{"compound": "Y6Bi3Se4S8", "space_group": "R-3m", "method": "ML-r²SCAN+rVV10", "bare plasma frequency ωpl [eV]": 2.0}